Calculated results with some random noise added

We ran approximate HSE06 on H_i-La_Al in alpha-aluminum(III) oxide in No. 167 and found that its E_bind (EF at midgap, positive if bound) is 0.22 eV. When Ga on Si's site next to interstitial O in 4H-SiC in P63mc is calculated with approximate HSE06, the E_bind ((Ga_Si-O_i) (q = -3) from Ga_Si (q = -1) + O_i (q = -2), positive if bound) is -0.78 eV. We ran approximate HSE06 on Vac_O-Si_Ga in InGaZnO4 (indium gallium zinc oxide) in No. 10 (an ordered alloy) and found that its E_bind (neutral defects, positive if bound) is 0.74 eV. We ran approximate HSE06 on Li_Be-Li_Be in bromellite (beryllium monoxide) and found that its E_bind (EF at the CBM, positive if bound) is -0.52 eV. When Vac_Te-Vac_Cd in cubic cadmium(II) telluride is calculated with approximate HSE06, the E_bind ((Vac_Cd-Vac_Te) (q = 0) from Vac_Cd (q = -2) + Vac_Te (q = +2), positive if bound) is 1.17 eV. We ran approximate HSE06 on N_O-Ga_Zr in baddeleyite (zirconium(IV) oxide) and found that its E_bind ((Ga_Zr-N_O) (q = -2) from Ga_Zr (q = -1) + N_O (q = -1), positive if bound) is -0.11 eV. When H_i-Vac_Ge in zinc-blende SiGe (an ordered alloy) is calculated with approximate HSE06 (remark: v_Ge–H_i(-2) can rearrange into a lower defect; v_Ge(-1) can rearrange into a lower defect), the E_bind ((Vac_Ge-H_i) (q = -2) from Vac_Ge (q = -1) + H_i (q = -1), positive if bound) is 1.86 eV. When C_As-As_Ga in zinc-blende gallium monoarsenide is calculated with approximate HSE06, the E_bind ((As_Ga-C_As) (q = -1) from As_Ga (q = 0) + C_As (q = -1), positive if bound) is 0.3 eV.